Formula; Space group; Theory; Result
PaFeSi2; Pmmm, No. 47; ML-r2SCAN meta-GGA; modulus of the electron spin polarization P(EF) 0 %
K5Ca2Mg3Bi30; C2/m; ML-r2SCAN+rVV10; net magnetic moment μ 0.00 μB/atom
Ba2Ir3ZnSi4; P-4m2, No. 115; ML-r2SCAN meta-GGA; single-crystal elastic constant C44 50 GPa
Rb3Y2SbTe6; C2/m, No. 12; ML-r2SCAN+rVV10 shifted to the HSE06 gap; birefringence Δn at 589 nm 0.5
SmSr4Cd2; I4/mmm, No. 139; ML-r2SCAN meta-GGA; Fermi-surface rms average of vF 3.1 ×10⁵ m/s
MgSc2S4; Cmmm; ML-r2SCAN+rVV10 shifted to the HSE06 gap; estimated blueshift of the absorption onset from the bandgap 0.88 eV
P42/nmc Zn3P2(001) on P-3m1 SiTe2(01-11); -; ML-r2SCAN+rVV10; shortest nearest-neighbour distance across the interface 2.5 angstrom
NaCa3Mg4S4; Cmm2, No. 35; ML-r2SCAN meta-GGA; visible transmittance T_vis at a film thickness of 10 nm 63 %
CaW5B18; P3m1, No. 156; ML-r2SCAN meta-GGA; N(EF) 0.16 per eV per atom
Ba4As2MoO12; R3m, No. 160; ML-r2SCAN meta-GGA; CB1–CB2 separation 0.1 eV
BiGaP2; P-4m2; ML-r2SCAN+rVV10; volumetric mass density 5.8 g/cm^3
CsN3 (caesium azide); I4/mcm, No. 140; ML-r2SCAN meta-GGA; vibrational Helmholtz free energy at 1000 K -321 meV per atom
CuAuAl2O4; P-6m2; ML-r2SCAN meta-GGA; Debye temperature from the mean phonon frequency 772 K
La2Pd4CoSn3; P-4m2; ML-r2SCAN meta-GGA; visible transmittance T_vis at a film thickness of 10 nm 37 %
Cu3TaTe4 (copper tantalum telluride); P-43m, No. 215; ML-r2SCAN+rVV10 and r2SCAN; highest longitudinal piezoelectric coefficient g 29 mV m/N
NbNiOsPt2; Imm2, No. 44; ML-r2SCAN meta-GGA; single-crystal elastic constant C33 429 GPa